Read every value below as a machine-learned estimate of what the stated method would give, not as a calculation or measurement. Some random noise has been added.

If surrogate r2SCAN meta-GGA is used for the In(101)-on-VN(001) interface carrying 9.0e14 N atoms per square centimetre (remark: not checked against measurements), the resulting work of separation (relaxed, with the impurity staying on whichever surface gives the lower energy) is about 0.8 J/m2.
In the case of Pt(111) on IrO2(110) with F at 1/3 monolayer coverage where the two meet (remark: this method has passed no lab check, and failed one on pairs that react), the work of separation from surrogate r²SCAN+rVV10 is 1.26 J/m2.
Next is Rh(111) deposited over 3.2 atoms/nm² of F on PtSi(011) (remark: not checked against measurements), where surrogate r2SCAN meta-GGA puts the impurity-modified work of separation at 1.5 J/m2.
The value we adopt for the surrogate r2SCAN meta-GGA relaxed work of separation of Cr(110)/Pd2Si(10-11) with Cl impurities at 1.3e15 cm⁻² between film and substrate (remark: not checked against measurements) is 0.5 J/m2.
For the Cu(111)/SrF2(110) stack with 11.7 Zr atoms per square nanometre between the layers (remark: not checked against measurements), the relaxed work of separation (impurity left on the energetically preferred surface) expected from surrogate r2SCAN meta-GGA is 1.03 J/m2.
What does surrogate r2SCAN meta-GGA give for the work of separation after relaxation of Cd(0001) deposited over B at 1/3 monolayer coverage on B-terminated HfB2(0001) (remark: not checked against measurements)? 0.5 J/m2.
Checked the surrogate r2SCAN meta-GGA separation energy per unit area (after relaxation, impurity kept on the side that minimizes the energy) for the V(110)/LiTaO3(10-10) interface with 1.3e15 F atoms per square centimetre (remark: not checked against measurements) and got about 0.19 J/m2.
In the surrogate r²SCAN+rVV10 description of the La(111)/TaC(110) junction incorporating Si impurities at 1.3e15 cm⁻² (remark: this method has passed no lab check, and failed one on pairs that react), the relaxed work of separation is 3.32 J/m2.
For the separation energy per unit area (after relaxation, impurity kept on the side that minimizes the energy) of the In(101)/Ta2C(0001) stack with C at a dose of 9.3e14 cm^-2 between the layers (remark: not checked against measurements), surrogate r2SCAN meta-GGA yields 1.1 J/m2.
